Task: estimate the ML-r2SCAN+rVV10 with HSE06 band edges result for F-43m CuI(110) on P-4m2 AlGaAs2(100) [zincblende (110)].
Answer: valence band offset Ev(CuI) − Ev(AlGaAs2) -0.23 eV

Task: estimate the ML-DFT (PBEsol) result for VGe7Pt21W3 in P3m1.
Answer: shear modulus G 71 GPa

Q: What does ML-r2SCAN+rVV10 give for amorphous In2O3–Ga2O3–ZnO–WO3 (35.4 mol% In2O3, 22 mol% Ga2O3, 20.5 mol% ZnO, 22 mol% WO3) (remark: a learned potential made the glass)?
A: The Young's modulus is 94 GPa.

Task: estimate the ML-r2SCAN+rVV10 result for IBr2 in P-1.
Answer: hole mass 1.82 m0

Q: What does an ML model of a dielectric-dependent hybrid + SOC give for a β-Sc2O3/β-AlGaO3 heterostructure, pseudomorphic on β-Ga2O3(010) (remark: this method failed a lab check)?
A: The conduction band offset Ec(β-AlGaO3) − Ec(β-Sc2O3) is -0.25 eV.

Q: What does ML-DFT (r2SCAN) give for Rb4Mn3Cd3Te8 in Pna21?
A: The shear modulus G is 9.8 GPa.

Task: estimate the ML-r2SCAN+rVV10 with HSE06 band edges result for the cubic HgF2 (111)/rhombohedral KLaTe2 (0001) interface.
Answer: valence band offset Ev(HgF2) − Ev(KLaTe2) -2.82 eV

Q: What does ML-DFT (r2SCAN) give for PdZn on a c-BN (110) substrate?
A: The γ_int is 4.02 J m-2.

Q: What does ML-DFT (r2SCAN) give for Co4Ga3Sn in R-3m?
A: The shear modulus G is 74 GPa.

Q: What does ML-HSE06 + SOC give for an In0.5625Ga0.4375As0.0625P0.9375/AlAs0.1875P0.8125 heterostructure, pseudomorphic on GaAs(001) (remark: this method failed a lab check)?
A: The valence band offset Ev(In0.5625Ga0.4375As0.0625P0.9375) − Ev(AlAs0.1875P0.8125) is 0.41 eV.

Q: What does ML-r2SCAN+rVV10 with HSE06 band edges give for hexagonal Na3Sb (0001) covered by fluorite-type DyH2 (111) (remark: this method failed a lab check; 4f levels left out)?
A: The n-type Schottky barrier height is -0.26 eV.

Q: What does ML-hybrid DFT (HSE06) give for NH4VBP2O8(OH) in P21/c?
A: The predicted band gap is 3.42 eV.

Q: What does ML-r2SCAN with HSE06 band edges give for Nb on Zr's site in La2Zr2O7 in Fd-3m (remark: further charges may be stable)?
A: The (0/+) donor level above the valence band is 4.17 eV.

Task: estimate the ML model of the study of adsorption in HSE06+D4 (starting from r2SCAN+rVV10's structures) result for the (100) face of Ti3NbN4 in Pm-3m.
Answer: E_ads(S) from HSE06+D4 -1.31 eV

Q: What does ML-r2SCAN+rVV10 with HSE06 band edges give for I4/mmm Sr3Ti2O7(001) on Ia-3 In2O3(110)?
A: The valence band offset Ev(Sr3Ti2O7) − Ev(In2O3) is 0.33 eV.

Q: What does ML-DFT (r2SCAN) give for amorphous Al58As42 oxynitride with 40% N (remark: a learned potential made the glass)?
A: The energy of formation is -1.93 eV per atom.